Q: What does ML-r2SCAN give for LaSc2C3N7 in No. 7?
A: The hole mass is 2.2 mₑ.

Task: estimate the ML-r2SCAN+rVV10 result for Bi8As16O35 in No. 1.
Answer: hole mass 5 mₑ

Q: What does ML-r2SCAN+U give for PrBiNi2O6 (praseodymium bismuth nickel oxide) in No. 146?
A: The hole mass is 5 mₑ.

Q: What does ML-r2SCAN give for Rb3Sc3PtO8 (rubidium scandium platinum oxide) in No. 166?
A: The hole mass is 2.3 mₑ.

Q: What does ML-r2SCAN give for SrIn2SnN4 (strontium indium tin nitride) in No. 152?
A: The hole mass is 1.8 mₑ.

Q: What does ML-r2SCAN+U give for CrSiAs3 in No. 14?
A: The hole mass is 0.8 mₑ.

Q: What does ML-r2SCAN+rVV10 give for Nb2WMo2O14 in C2/m?
A: The hole mass is 4 mₑ.

Q: What does ML-r2SCAN give for rhodium(III) sulfide in No. 167?
A: The hole mass is 0.9 mₑ.

Task: estimate the ML-r2SCAN result for Sm2(GeN2)3 in No. 12.
Answer: hole mass 1.4 mₑ

Q: What does ML-r2SCAN+rVV10 give for BeSn3Pb4Se8 (beryllium tin lead selenide) in No. 9?
A: The hole mass is 0.3 mₑ.

Task: estimate the ML-r2SCAN+rVV10 result for CuAl3PN5 in No. 113.
Answer: hole mass 2.4 mₑ

Task: estimate the ML-r2SCAN result for La2MnTl6Zn10Se12S5 in No. 2.
Answer: hole mass 1.8 mₑ

Task: estimate the ML model of a calculation of effective masses (r2SCAN on HSE06's structure, without spin-orbit coupling) result for LiZn2GeO3N in Pmn21.
Answer: average effective mass of holes 2.3 mₑ

Q: What does ML-HSE06 with spin-orbit coupling where it matters, averaged at 300 K, over all directions give for K2UHfN4 (potassium uranium hafnium nitride) in No. 10?
A: The avg. mh* at the HSE06 level is 1.0 mₑ.

Q: What does ML-r2SCAN+rVV10 give for NaAcOI2 in No. 129?
A: The hole mass is 2.0 mₑ.

Task: estimate the ML-r2SCAN+rVV10 result for KCsMnTe2 (potassium cesium manganese telluride) in No. 156.
Answer: hole mass 2.1 mₑ